| crystal | space group | system | method | remark | result |
|---|---|---|---|---|---|
| sodium tantalate/SrSn0.25Zr0.75O3 interface, strained to CaZrO3 (001) | - | - | an ML model of a dielectric-dependent hybrid + spin-orbit coupling | this method failed a lab check | band offset VBM(NaTaO3) − VBM(SrZr0.75Sn0.25O3) 0.44 eV |
| TiNiPdSn | F-43m | (100) surface | ML-DFT-r2SCAN | - | vacuum work function 4.41 eV |
| monolayer HfSe2 on Al(111) | - | - | ML-r2SCAN+rVV10 with HSE06 band edges | this method failed a lab check | Schottky barrier Φn 0.21 eV |
| WMo2N | R-3m | (0001) surface | ML-DFT-r2SCAN | - | specific surface energy 2.37 J m⁻² |
| NpCrBa2O6 | Fm-3m, No. 225 | - | ML-r2SCAN+U | - | electron effective mass m* 8.1 mₑ |
| Hf8GaGe5 | I-4 | - | ML-DFT-r2SCAN | - | modulus of elasticity in shear 73 GPa |
| interface between dizirconium silicide and SiGe(110) | - | - | ML-r2SCAN with HSE06 band edges | this method failed a lab check | Schottky barrier Φn 0.56 eV |
| Ti2CCl2/1L-SnO | - | - | ML-r2SCAN+rVV10 with HSE06 band edges | this method failed a lab check | Schottky barrier Φn 2.63 eV |